- MgBeFeCoS₂O₂ (P-1): ML-r2SCAN effective mass of a hole (m*_h) 7 m0
- In₅FeAs₂P₄ (P2₁/m): ML-r2SCAN effective mass of a hole (m*_h) 0.8 m0
- Dy₃HfO (100) surface (P4/mmm): ML-r2SCAN E_surf 1.2 J m⁻²
- Mg2Cu7Ni42PIr10 (Cm), (001) surface: ML-r2SCAN vacuum work function 4.6 eV
- Cu₁₀Ag₃B₁₂As₃Se₂₀ (R3): ML-HSE06 estimated band gap E_g 1.7 eV
- Si16BC14N (C2/m): ML-r²SCANh E_f -0.3 eV atom⁻¹
- Sr₃InMg (C2/m): ML-r2SCAN modulus of elasticity in shear 11 GPa
- GdB₄Ir₃Au (0001) surface (R3): ML-r2SCAN energy of fluorine adsorption with the regularized-restored SCAN (r²SCAN) functional -1.8 eV
- CaZnSi₂O₆ (C2/c), N_O defect: ML-r²SCAN with HSE06 band edges (remark: further charges may be stable) (0/-) charge transition level above the VBM 1.9 eV
- barium zinc fluoride (010) (Cmc2₁)/magnesium silicide (111) (Fm-3m) stack, coincidence cell 3: ML-r²SCAN+rVV10 with HSE06 band edges valence band offset (BaZnF₄ relative to Mg₂Si) -6.3 eV
- Mg₄Be₆Cd₃TeSe₁₂ (P-1): ML-r²SCAN and r²SCAN+rVV10 static relative permittivity 8
- Bi₄SnTe₇ (P-3m1), V_Bi defect, defect formation energy minimized over growth conditions: ML-r²SCAN+rVV10 with HSE06 band edges (remark: further charges may be stable) defect formation energy at mid-gap 0.3 eV
- Rb₂Cu₂TeS (Pmmn), S_Te defect, defect formation energy minimized over growth conditions: ML-r²SCAN with HSE06 band edges (remark: further charges may be stable) defect formation energy at mid-gap 0.2 eV
- NaBaMoN₃ (C2/c): ML-r2SCAN estimated band gap E_g 1.5 eV
- a-Al₀.₆B₀.₄O₁.₅ on a 4H-SiC substrate: ML-r²SCAN with hybrid band edges (remark: a learned potential made the glass; this method failed a lab check) conduction band offset (Al₀.₆B₀.₄O₁.₅ relative to 4H-SiC) 1.7 eV
- CaAu₅ on an aluminum arsenide (001) substrate: ML-r2SCAN energy per unit interface area 0.2 J m⁻²
- K₃Mg(CO₃)(PO₄) (Pmmn), (001)-oriented surface, from the bulk band edges: ML-HSE06 ionisation energy 5.5 eV
- Rb₈BiNb₇O₂₄ (R3m), V_O⁰ defect, under oxygen-rich conditions: ML-r2SCAN energy of formation 1.1 eV
- TcBr4 (C2/m), (100) surface: ML-r²SCAN+rVV10 E_surf 0.1 J m⁻²
- lanthanum disilicide on an aluminum phosphide (110) substrate: ML-r2SCAN energy per unit interface area 0.3 J m⁻²
- Ca₇La₃CoO₁₁ (103) surface (Fddd), from the bulk band edges: ML-HSE06 ionisation energy 3.4 eV
- rubidium chloride (100) (Fm-3m)/potassium hexachloroplatinate (100) (Fm-3m) stack: ML-r²SCAN+rVV10 with HSE06 band edges valence band offset (RbCl relative to K₂PtCl₆) -0.5 eV
- AlAs₁₋ₓPₓ (x = 0.625)/AlₓGa₁₋ₓAs (x = 0.3125) heterojunction (substrate: ZnSe(001)): ML-HSE06 + spin-orbit coupling (remark: this method failed a lab check) valence band offset (AlAs₀.₃₇₅P₀.₆₂₅ relative to Al₀.₃₁₂₅Ga₀.₆₈₇₅As) -0.6 eV
- SrZrNi₂As₂ (P-3m1): ML-r²SCAN+rVV10 modulus of elasticity in shear 55 GPa
- β-Bi₂O₃/β-(AlₓGa₁₋ₓ)₂O₃ (x = 0.625) heterojunction (substrate: β-AlIn₀.₂₅Ga₀.₇₅O₃(010)): an ML model of a dielectric-dependent hybrid + spin-orbit coupling (remark: this method failed a lab check) conduction band offset (β-Al₁.₂₅Ga₀.₇₅O₃ relative to β-Bi₂O₃) 2.4 eV
- a-Si₂₂Sb₁₆Se₆₂: ML-r²SCAN+rVV10 (remark: a learned potential made the glass) Young modulus 15 GPa
- Li₄Ca₂MgGe₂N₆ (10-1) surface (C2/m): ML-r2SCAN ionisation energy 3.8 eV
- amorphous 71.8MgO·11.2Al₂O₃·6.5Ta₂O₅·10.6SiO₂: ML-r2SCAN (remark: a learned potential made the glass) estimated bandgap with tail states 4.0 eV
- cerium (001)/indium oxide (0001) (corundum type): ML-r²SCAN+rVV10 (remark: this method failed a lab check) W_sep 2.9 J m⁻²
- SiGeW₂ (P4/mbm): ML-r2SCAN intrinsic resistivity at 300 K 31 micro-ohm cm
- Ag (Fm-3m), Zn at infinite dilution: ML-r2SCAN dissolution energy from the elemental solute -0.1 eV
- H20C18Se3NO4 (P1): ML-r²SCAN+rVV10 effective mass of a hole (m*_h) 7 m0